crystal	symmetry	case	method	remark	transition level above valence band (+1/0) [eV]
I6 Li2 O18 Pt1	P3	H(i)	ML-r2SCAN with HSE06 band edges	further charges may be stable	2.36
BaScS2F	P4/mmm	S on F's site	ML-HSE06 hybrid DFT	further charges may be stable	0.70
Cd1 Cl4 Li2	Imma	V(Cl)	ML-r2SCAN with HSE06 band edges	further charges may be stable	3.83
SrGa2O4 (strontium gallate)	P21/c	Ni(O)	ML-HSE06 hybrid DFT	further charges may be stable	2.94
Rb3Li3As2	R-3m	interstitial Li	ML-r2SCAN+rVV10 with HSE06 band edges	further charges may be stable	1.54
Ca3HfZr2N6	C2/m	C on N's site	ML-DD-RSH-CAM	further charges may be stable	0.34
Cu3VO4	P-43m	interstitial V	ML-r2SCAN with HSE06 band edges	further charges may be stable	1.43
Ca4 O5 Zn1	R-3m	V(O)	ML-r2SCAN with HSE06 band edges	further charges may be stable	3.36
O8 Sc1 Se2 V1	P21/c	H(O)	ML-HSE06 hybrid DFT	further charges may be stable	1.84
Li2 S2 Sr1	Pnma	Sr(S)	ML-r2SCAN with HSE06 band edges	further charges may be stable	3.16
Al1 As2 Ge1	P2	As(i)	ML-HSE06 hybrid DFT	further charges may be stable	0.56
O1 Se1 W1	P-3m1	Cl(Se)	ML-HSE06 hybrid DFT	further charges may be stable	1.20